Estimated by a model fitted to DFT

compound, theory, remark, work of separation [J/m²]
Na2HgO2(001) (I4/mmm)/SnO(001) (P4/nmm) stack, ML-predicted r²SCAN+rVV10, -, 0.23
CuAu(001) (P4/mmm)/CoGa3(001) (P42/mnm) stack, ML-predicted r²SCAN+rVV10, -, 3.21
Fd-3m LaMg2(111) on P42/nmc HfO2(101), ML-predicted r²SCAN+rVV10, this method failed a lab check: work of separation, 1.47
V3Sb(100) (Pm-3n)/NiGe(011) (Pnma) stack, ML-predicted r²SCAN+rVV10, -, 2.97